Output of a DFT surrogate for materials that may not exist (not simulated directly).

At the ML-r2SCAN+rVV10 level, glassy HfLaSiOx (Hf:La:Si = 85:11:4) (remark: a learned potential made the glass) shows a dens. of 8.83 g/cm3.
At the ML-HSE06 with spin–orbit coupling level, the Si1−xGex (x = 0.5)/Si0.125Ge0.84375Sn0.03125 interface grown on Ge(110) (remark: this method failed a lab check) shows an Ec(Si0.125Ge0.84375Sn0.03125) - Ec(Si0.5Ge0.5) of 0.12 eV.
According to ML-r2SCAN+rVV10, orthorhombic AlSnTaO6 (Pbcn, orthorhombic) has a formation energy per atom of -2.81 eV atom⁻¹.
At the ML-r2SCAN+rVV10 level, orthorhombic Rb2Pd3Se4 (Fmmm, orthorhombic) shows a static relative permittivity of 10.6.
At the ML-r2SCANh level, β-magnesium pyrovanadate shows an electronic part of the relative permittivity (εel) of 3.72.
According to ML-PBEsol, CoNiSb (F-43m) has an electron-phonon resistivity at 300 K of 10.7 micro-ohm cm.
According to ML-r2SCAN, cubic CaY5Zn2Te5 (Pm-3m, cubic) has a shear modulus μ of 32.6 GPa.
According to ML-r2SCAN with HSE06 band edges, Ti on Nb's site in Sr2InNbO6 (P21/c) (in the growth that favours it most) (remark: further charges may be stable) has a formation energy ΔEf with the Fermi level at the center of the bandgap of -0.54 eV.
According to ML-r2SCAN, Zr8BiSb (I4/m) has a free-carrier plasma frequency of 2.76 eV.
At the ML-r2SCAN level, the (110) face of cubic SrAl7O12 (Im-3, cubic) shows a sulfur adsorption energy calculated with the r²SCAN functional of -0.62 eV.
At the ML-r2SCAN+rVV10 with HSE06 band edges level, HfSiO4(101)/tetragonal BaTiO3(110) shows an Ev(HfSiO4) - Ev(BaTiO3) of -0.43 eV.
At the ML-r2SCAN level, a Co2Si contact on Ge(111) shows an interfacial energy γ of 1.22 J/m^2.